crystalline NbZrN2 on amorphous ZrO2 by ML-DFT-r2SCAN (remark: a learned potential made the glass; this method failed a lab check) -> effective work function 3.52 eV
Al3ScO6 (P-1), H in an interstitial position by ML-DFT-HSE06 (remark: further charges may be stable) -> (+/0) CTL above the VBM 4.38 eV